Estimates for ideal, clean interfaces

GaSb (110) covered by Cr₂AlC (0001) / surrogate r²SCAN+rVV10 (remark: this method failed a lab check: work of separation) / work of separation 2.8 J/m²
ScB₂ (101̄1) covered by BaNbO₃ (100) / surrogate r²SCAN+rVV10 / work of separation 2.3 J/m²